Estimates for ideal, clean interfaces

Im-3m Fe(100) on Pm-3m VRh3(110); ML-estimated r²SCAN+rVV10; work of separation: 4.45 J/m²
cubic CoSi₂(111) on an antiperovskite Ti₃InN(111) substrate; ML-estimated r²SCAN+rVV10; work of separation: 3.58 J/m²
α-SrUO₄(01-12) on an orthorhombic La₄O₄Se₃(100) substrate; ML-estimated r²SCAN+rVV10; work of separation: 0.7 J/m²
cubic HfC(100) on a tetragonal K₂PtCl₄(001) substrate; ML-estimated r²SCAN+rVV10 (remark: this method failed a lab check: work of separation); work of separation: 0.27 J/m²
R-3c FeBO3(10-11) on Pnma SrCaSn(100); ML-estimated r²SCAN+rVV10; work of separation: 2.09 J/m²
tetragonal Mo₅Ge₃(110) on an α-AlAsO₄(10-12) substrate; ML-estimated r²SCAN+rVV10 (remark: this method failed a lab check: work of separation); work of separation: 2.94 J/m²
Pm-3m YPt3(110) on Pm-3m SrHg(110); ML-estimated r²SCAN+rVV10; work of separation: 3.5 J/m²
TaN(11-20) (P-62m) on a tetragonal Ni₃P(100) substrate; ML-estimated r²SCAN+rVV10; work of separation: 2.35 J/m²
tetragonal Bi₂O₂Se(112) on a monoclinic Ag₂ZnSiO₄(010) substrate; ML-estimated r²SCAN+rVV10; work of separation: 1.22 J/m²
Fm-3m Rh2P(100) on Fm-3m ZrO2(110); ML-estimated r²SCAN+rVV10 (remark: this method failed a lab check: work of separation); work of separation: 1.88 J/m²
Cu3Au(111) on V-ended VB2(0001) (aluminium diboride structure); ML-estimated r²SCAN+rVV10 (remark: this method has passed no lab check, and failed one on pairs that react); work of separation: 4.08 J/m²
hexagonal Zr(0001) on a C15 ScNi₂(110) substrate; ML-estimated r²SCAN+rVV10; work of separation: 4.14 J/m²
R-3c Zr3O(0001) on R3m NiS(11-20); ML-estimated r²SCAN+rVV10; work of separation: 4.04 J/m²
Fm-3m Cu(100) on P42/mnm MgF2(100); ML-estimated r²SCAN+rVV10 (remark: this method failed a lab check: work of separation); work of separation: 0.42 J/m²
fcc Au(100) on a perovskite Ti₃AlC(110) substrate; ML-estimated r²SCAN+rVV10; work of separation: 4.35 J/m²
rhombohedral AgInO₂(01-12) on a tetragonal Bi₂O₂Se(112) substrate; ML-estimated r²SCAN+rVV10; work of separation: 0.87 J/m²